Calculated results with some random noise added

formula & symmetry & system & theory & remark & result \\
\hline
alpha-quartz silica & P3_221, trigonal & C–vacancy defect pair (C_O–V_O) & approximate HSE06 & the host may rearrange around C_O–v_O(+4); C_O–v_O(+4) may not be converged; C_O–v_O(+2) has rearranged away from the named sites; the host may rearrange around C_O–v_O(+2); a lower state of C_O–v_O(+2) may be missing; C_O–v_O(+2) may not be converged & (2+/4+) transition level above the valence band 0.32 eV \\
β-Ga2O3 & C2/m & C on O's site next to Si on Ga's site & approximate HSE06 & - & binding energy of the complex for (C_O–Si_Ga)[1-] from C_O[2-] + Si_Ga[1+] (energy released on pairing) 0.62 eV \\
InGaZnO4 (IGZO) & P2/m, monoclinic & Al–vacancy defect pair (Al_Zn–V_Zn), ordered mixed crystal & approximate HSE06 & the host may rearrange around Al_Zn–v_Zn(+2); a lower state of Al_Zn–v_Zn(+2) may be missing; the host may rearrange around v_Zn(+1); a lower state of v_Zn(+1) may be missing & binding energy of the complex for Fermi energy at the valence band edge (energy released on pairing) 0.57 eV \\
diamond cubic silicon & - & Bi–N defect pair (Bi_Si–N_i) & approximate HSE06 & - & (1+/2+) double donor level above the valence band 0.56 eV \\
monoclinic hafnia & - & Zr–Cu defect pair (Zr_Hf–Cu_i) & approximate HSE06 & - & binding energy of the complex for neutral defects (energy released on pairing) 0.51 eV \\
wurtzite GaN & P63mc & Li on Ga's site next to Si on Ga's site & approximate HSE06 & - & binding energy of the complex for (Li_Ga–Si_Ga)[1+] from Li_Ga[0] + Si_Ga[1+] (energy released on pairing) 0.08 eV \\
molybdenite (molybdenum disulphide) & P6_3/mmc, hexagonal & O–Se defect pair (O_S–Se_S) & approximate HSE06 & - & binding energy of the complex for neutral defects (energy released on pairing) 0.85 eV \\
cubic Sc2O3 & Ia-3 & Zr on Sc's site next to interstitial H & approximate HSE06 & - & binding energy of the complex for (Zr_Sc–H_i)[0] from Zr_Sc[1+] + H_i[1-] (energy released on pairing) 0.07 eV \\
4H-silicon carbide & P6_3mc, hexagonal & pair made of Si-site vanadium and interstitial H & approximate HSE06 & - & binding energy of the complex for (vanadium_Si–H_i)[1-] from vanadium_Si[0] + H_i[1-] (energy released on pairing) 1.08 eV \\
zinc-blende SiGe & F-43m & B on Ge's site next to a vacancy of Ge, an ordered alloy & approximate HSE06 & B_Ge–v_Ge(+1) can rearrange into a lower defect; B_Ge–v_Ge(0) can rearrange into a lower defect; at or just beyond a band edge in HSE06 & (0/1+) donor level above the valence band 0.17 eV \\
h-boron nitride & P6_3/mmc, hexagonal & Be–Be defect pair (Be_B–Be_B) & approximate HSE06 & - & (2-/1-) double acceptor level above the valence band 2.01 eV \\
zircon-type ZrSiO4 & I4_1/amd, tetragonal & Be interstitial migration, charge state +2 & approximate r²SCAN & - & migration energy along [0 0 1] 0.12 eV \\
BeO & P63mc & Cl migration by the vacancy mechanism, wurtzite, on O's site, paired with a vacancy of O, charge +3 & approximate r²SCAN & The guest and the vacancy have formal charges of one sign, so they may repel, and be kept together only by the definition & barrier to migration along the (0 0 1) plane 2.57 eV \\
fcc platinum & Fm-3m, cubic & diffusion of the Ti_Pt-V_Pt complex & approximate r²SCAN & The lowest form has the vacancy as far from the guest as the definition allows, so they may repel, and be kept together only by the definition & 3D migration barrier 1.77 eV \\
zinc-blende ZnSe & - & Cl–Cl defect pair (Cl_Se–Cl_Se) & approximate HSE06 & the host may rearrange around Cl_Se–Cl_Se(0) & binding energy of the complex for (Cl_Se–Cl_Se)[0] from Cl_Se[1+] + Cl_Se[1+] + 2 e⁻ (energy released on pairing) 0.57 eV \\
CuAu-type InGaAs2 & - & Si–vacancy defect pair (Si_In–V_Ga), ordered mixed crystal & approximate HSE06 & Si_In–v_Ga(0) may not be converged; Si_In–v_Ga can rearrange into a lower defect & (1-/0) acceptor level above the valence band -0.01 eV \\
HfZrO4 (HZO) & Pc, monoclinic & Si–vacancy defect pair (Si_Hf–V_Hf), ordered mixed crystal & approximate HSE06 & Si_Hf–v_Hf(+1) can rearrange into a lower defect; the host may rearrange around Si_Hf–v_Hf(+1); a lower state of Si_Hf–v_Hf(+1) may be missing; the host may rearrange around Si_Hf–v_Hf(0) & (0/1+) donor level above the valence band 0.57 eV \\
beta-silicon nitride & P6_3/m, hexagonal & Si-site C (C_Si) & approximate HSE06 & C_Si(-4) can rearrange into a lower defect; some electrons of C_Si(-4) may be the host's own; C_Si(-4) may not be converged & (4-/2-) transition level below the conduction band -0.06 eV \\
zinc-blende boron arsenide & F-43m, cubic & Ni interstitial migration, charge state 0 & approximate HSE06 & - & 3D migration barrier 0.78 eV \\
alpha-aluminum oxide & R-3c, rhombohedral & C–Mg defect pair (C_Al–Mg_Al) & approximate HSE06 & - & (2-/1-) double acceptor level above the valence band 5.68 eV \\
hexagonal La2O3 & P-3m1 & N on O's site next to a vacancy of O & approximate HSE06 & a level of N_O–v_O may be missing & (3-/2-) triple acceptor level above the valence band 5.22 eV \\
wurtzite zinc oxide & - & Ag–F defect pair (Ag_Zn–F_O) & approximate HSE06 & - & binding energy of the complex for Fermi energy at the conduction band edge (energy released on pairing) 0.89 eV \\
SnO2 & P42/mnm & P migration by the interstitial mechanism, rutile, charge +5 & approximate r²SCAN & r2SCAN's barrier changed by +0.60 eV from the smaller supercell to the larger, so it may not be converged in the cell's size & migration energy along [0 0 1] 1.83 eV \\
C (carbon) & Fd-3m, cubic & B–O defect pair (B_C–O_C) & approximate HSE06 & - & (0/1+) donor level above the valence band 1.29 eV \\